Calculated results with some random noise added

Compound & System & Method & Binding energy (positive if they attract) (Al_Hf(0) + Cu_i(+3) → Al_Hf–Cu_i(+3)) [eV] \\
\hline
baddeleyite-type HfO2 & aluminum on the hafnium site paired with a Cu_i interstitial & approximate HSE06 & 1.3 \\